Estimates, from a fitted model

For each compound: ML-estimated average atomic volume [Å³]; ML-estimated highest optical phonon frequency [cm⁻¹]; ML-estimated thermal expansion coefficient α [10⁻⁶/K]; ML-estimated enthalpy of formation [eV/at.]
CrSWO6: 13.47 1127 8 -1.88
GdZn(TeO4)2: 12.77 789 9 -1.89
BaLuFe0.9Cr0.1CuO5: 12.58 673 12 -2.48
CuAs12P4Se12Br: 27.7 464 18 -0.12
SrZn2MoN4: 14.19 908 9 -0.59
Ba2AuN2F: 21.4 977 15 -1.36
Sr5Zn2(BO3)4F2: 12.61 1358 11 -3.02
S2Pb2O7F2: 13.75 1194 17 -1.73